Estimated by a model fitted to DFT

formula, functional, remark, work of separation per unit area [J/m²]
Hf3Si2(100) (P4/mbm) on top of YSi2(10-11) (P6/mmm), surrogate r2SCAN+rVV10, -, 2.72
SrHg(111) (Pm-3m) on top of ZnF2(100) (P4_2/mnm), surrogate r2SCAN+rVV10, this method failed a lab check: work of separation, 1.39
Pm-3m YMg(110) on Pm-3m TmMg(100), surrogate r2SCAN+rVV10, -, 1.98
I-42m Ag2BaGeS4(100) on Pmn21 AgCd2GaS4(010), surrogate r2SCAN+rVV10, -, 0.58
YNi2(110) (Fd-3m) on top of Ru2Si(010) (Pnma), surrogate r2SCAN+rVV10, -, 4.14
Pt(100) (Fm-3m) on top of Ca2Sn(001) (Pnma), surrogate r2SCAN+rVV10, this method failed a lab check: work of separation, 3.3
Fm-3m Cu(100) on Cmcm SrSn(001), surrogate r2SCAN+rVV10, -, 1.75
Rh(110) (Fm-3m) on top of AlP(100) (F-43m), surrogate r2SCAN+rVV10, this method failed a lab check: work of separation, 4.12
Im-3m V(110) on Pm-3n Nb3Au(110), surrogate r2SCAN+rVV10, -, 4.63
NiAl(110) (Pm-3m) on top of Ag2BaSnS4(001) (I222), surrogate r2SCAN+rVV10, this method failed a lab check: work of separation, 1.07
YGe(010) (Cmcm) on top of PtTe2(0001) (P-3m1), surrogate r2SCAN+rVV10, -, 1.28
Pnma Ir2Si(001) on Pnma BaCu2S2(100), surrogate r2SCAN+rVV10, this method failed a lab check: work of separation, 2.32